1. amorphous Co29B25Y19Mo27: ML-r2SCAN (remark: a learned potential made the glass) formation energy -0.01 eV/atom
2. La0.49Zr0.27Si0.24O1.755 glass: ML-r2SCAN+rVV10 (remark: a learned potential made the glass) formation energy -3.59 eV/atom
3. amorphous La39Sr61: ML-r2SCAN (remark: a learned potential made the glass) formation energy 0.06 eV/atom
4. non-crystalline Co12Cu81Si7: ML-r2SCAN (remark: a learned potential made the glass) formation energy 0.08 eV/atom